Values estimated by a neural network for real and hypothetical materials (not first-principles results).

Compound, Space group, Functional, Result
Sr2O3, "R32, No. 155", ML-r2SCAN+rVV10, predicted band gap 3.4 eV
SrPtCu2, "Pmmn, No. 59", ML-DFT-r2SCAN, plasma frequency ωp 4.3 eV